# Learned estimates of DFT results for materials that may not exist (not simulated directly)

Calculations on Au1 Mn4 N3 Sc1 Tm2 (space group P-6m2) with ML-DFT-r2SCAN (remark: 4f moments left out) yield a maximum spin moment within an atomic sphere of 3.3 μB.
With ML-DFT-r2SCAN, we obtain for Ga7 Si5 U4 (space group I4/mmm) a maximum spin moment within an atomic sphere of 2.1 μB.